To the reader: each result here is what a machine-learned model estimates the named functional would give, not a calculation or measurement. Some random noise has been added.

Question: For the 1NN complex of P at a site normally held by O with an interstitial Li atom in rutile GeO2, what is the neutral-pair binding energy in surrogate HSE06? Answer: 1.7 eV.
Using surrogate HSE06, we find that the pair binding energy (neutral charge states, negative if unbound) for the nearest-neighbour pair of the C-on-Ga substitution and a single Br atom replacing As in GaAs is 1.5 eV.
Modelling substitutional Y on the Be site and one Zn atom in an interstitial position on neighbouring sites in wurtzite BeO with surrogate HSE06, one finds that the defect binding energy (pair and separate parts all uncharged, positive means bound) is -0.5 eV.
For the Na interstitial next to one Na atom in place of a host Mo atom in MoS2 (P63/mmc), we find the surrogate HSE06 neutral-state binding energy to be 1.5 eV.
[surrogate HSE06] The complex binding energy (sum of the two neutral formation energies minus that of the neutral pair) for one Pd atom in an interstitial position immediately neighbouring an interstitial Zn atom in hafnon, HfSiO4 is 1.2 eV.
Within the surrogate HSE06 approximation, the neutral-state binding energy for Br at a site normally held by As and the Ti interstitial on neighbouring sites in AlAs takes the value 0.44 eV.
Applied to interstitial Sc in the first coordination shell of the Cu_Zn substitutional defect in zinc-blende ZnTe (remark: all defects neutral), surrogate HSE06 gives the defect-defect binding energy as 2.7 eV.
In surrogate HSE06, the pair dissociation energy (energy needed to split the neutral pair into isolated neutral defects) associated with an interstitial vanadium atom and Ta at an interstitial site side by side in hexagonal La2O3 is about 1.5 eV.
Surrogate HSE06 predicts the pair stabilization energy (energy saved by combining two neutral defects into a neutral complex) for F substituting for S adjacent to a single Si atom replacing S in ZnS to be 2.6 eV.
Applied to the 1NN complex of the Ag_i defect with the Mn interstitial in ZnO (P63mc), surrogate HSE06 gives the pair binding energy (neutral charge states, negative if unbound) as about 0.6 eV.
Based on surrogate HSE06, the neutral-state binding energy for the Be-on-Sn substitution next to B at a site normally held by Sn in SnO2 (P42/mnm) is estimated at 0.6 eV.
In this work, the defect binding energy (pair and separate parts all uncharged, positive means bound) for a complex of the Ba-on-Si substitution and an interstitial H atom at nearest-neighbour separation in SiO2 (P3221) at the surrogate HSE06 level is 7.0 eV.
